sodium tetraselenide in I-42d by ML-r²SCAN → average lattice thermal conductivity κL at 300 K without isotope scattering (Boltzmann transport equation, r2SCAN) 0.45 W/mK
Zn2PdV2O8 in P-1, at 300 K by ML-r²SCAN → κ_lat without phonon-isotope scattering 3.8 W/mK